These calculated values have been blurred a little, so none is exact

rutile GeO2, vacancy left by a missing Ge atom in the first coordination shell of substitutional Sb on the Ge site
functional: approximate HSE06
remark: v_Ge(-4) may not be converged; v_Ge can rearrange into a lower defect
reaction energy gain for Sb_Ge(+1) + v_Ge(-4) → Sb_Ge–v_Ge(-3): 1.8 eV

monoclinic ZrO2 (P21/c), Mg on Zr's site next to Y on Zr's site
functional: approximate HSE06
remark: the host may rearrange around Mg_Zr–Y_Zr(+2); the host may rearrange around Mg_Zr(+1); the host may rearrange around Y_Zr(+1)
fixed-charge binding energy for Mg_Zr(+1) + Y_Zr(+1) → Mg_Zr–Y_Zr(+2): 0.9 eV

polar orthorhombic HfO2, La_Hf-Ta_Hf complex
functional: approximate HSE06
remark: some electrons of La_Hf–Ta_Hf(-4) may be the host's own; La_Hf–Ta_Hf(-4) may not be converged; some electrons of Ta_Hf(-3) may be the host's own
fixed-charge binding energy for La_Hf(-1) + Ta_Hf(-3) → La_Hf–Ta_Hf(-4): -0.4 eV

2H-AlN, Hf_Al substitution next to an extra, interstitial N atom
functional: approximate HSE06
binding energy (positive if they attract) (Fermi level at mid-gap): 1.68 eV